Provenance: each value below was estimated by a machine-learned model emulating the named method, and none was calculated or measured. Some random noise has been added.

Applied to a Va_Se-Nb_i pair in 2H-WSe2, ML-HSE gives the complex binding energy (neutral pair from neutral constituents, energy released on pairing) as about 3.2 eV.
Method: ML-r²SCAN; property: dopant segregation energy; structure: the platinum/SiGe(110) interface with an extra boron atom between lattice sites (remark: an idealized interface); value: -2.4 eV.
ML-HSE binding energy of the complex (energy cost of separating the pair) for neutral pair from neutral constituents for a complex of a substitutional Br impurity at the N site and an interstitial C atom in β-Si₃N₄: 6.5 eV.
Q: What is the ML-r²SCAN separation energy per unit area (after relaxation, impurity kept on the side that minimizes the energy) for a layer of platinum(111) on a substrate of Ti-ended 211 MAX-structured Ti2AlC(0001) with carbon at a dose of 7.1e14 cm^-2 sandwiched between them (remark: not checked against measurements)? A: 3.8 J/m^2.
The short answer is that the ML-HSE trapping energy (energy released when the neutral cluster binds one more neutral interstitial) for the complex formed when an interstitial aluminum atom joins a vacant site bordered by two Sb in substitutional positions in germanium is 4.6 eV.
The predicted relaxed separation work (lower of the values for leaving the impurity on the film or on the substrate) for thallium(0001) bonded to gallium oxide (100) (β-gallia type) with boron at an areal density of 5.7 nm^-2 in between (remark: not checked against measurements), using ML-r²SCAN, is 0.3 J/m^2.
With ML-HSE, the binding energy of the complex (neutral pair from neutral constituents, > 0 is attractive) for the Cu(Si)–S(i) complex in diamond cubic elemental silicon (Fd-3m) is 1.3 eV.
Next is the phosphorus–chromium complex (P_Hf–Cr_Zr) in ordered Hf0.5Zr0.5O2 (Pc, alloy with ordered site occupancy), where ML-HSE puts the binding energy (positive if they attract) (between neutral defects) at about 4.4 eV.
If ML-HSE is used for a defect pair of a substitutional Sb impurity at the Zn site and the Co interstitial in ZnTe, the resulting binding energy (positive if they attract) (between neutral defects) is 1.8 eV.
Next is zinc occupying one Si site in the interfacial region of nickel germanide/silicon(111) (remark: an idealized interface), where ML-r²SCAN puts the interfacial segregation energy (energy at the preferred interface site, taking the semiconductor interior as zero) at -1.64 eV.
[ML-r²SCAN] The segregation energy (final minus initial energy as the dopant leaves the semiconductor interior for the best interface site) for niobium-germanium (A15) on silicon(001) with an interstitial carbon atom at the interface (remark: an idealized interface) is -2.46 eV.
Entry for one aluminum atom adsorbed on the sheet as a nearest neighbour of the Li_W substitutional defect in 1L-WSe2: ML-HSE association energy (energy released on pairing, with all species neutral) = 3.5 eV.
System: the (O_Si–Sr_Si) defect complex in Si; functional: ML-HSE; binding energy E_b for neutral defects (energy cost of separating the pair): 3.6 eV.
With ML-r²SCAN, the interfacial dopant segregation energy for chromium at an interstitial site in the interfacial region of Sc0.6La0.4O1.5/silicon(001) (remark: an idealized interface; a learned potential made the glass) is 0.0 eV.
